Estimates for ideal, clean interfaces

We ran estimated r2SCAN+rVV10 on a TaB₂(101̄1)/hexagonal YSi₂(101̄0) junction and found that its work of separation W_sep is 2.01 J/m².
When P63/mmc Hf2S(0001) on P6/mmm LaCu2(0001) is calculated with estimated r2SCAN+rVV10, the work of separation W_sep is 3.65 J/m².